Crystal & Functional & Remark & ΔV$_{T}$ [V] \\
\hline
a-SiO$_{2}$/a-HfO$_{2}$ interface with Sr–Ba oxide interlayer (cation ratio 75:25) & ML-DFT-r2SCAN & a learned potential made the glass; this method failed a lab check; the HfO2 is largely crystalline & -1.23 \\
a-SiO$_{2}$/a-HfO$_{2}$ interface with Sr–Pb oxide interlayer (cation ratio 75:25) & ML-DFT-r2SCAN & a learned potential made the glass; this method failed a lab check; the HfO2 is largely crystalline & -1.16 \\
amorphous SiO2/HfO2 with an oxide layer of 75% Ga and 25% U & ML-DFT-r2SCAN & a learned potential made the glass; this method failed a lab check; the HfO2 is largely crystalline & 0.07 \\
amorphous SiO2/HfO2 with an oxide layer of 75% Dy and 25% Hg & ML-DFT-r2SCAN & a learned potential made the glass; this method failed a lab check; the HfO2 is largely crystalline & -0.66 \\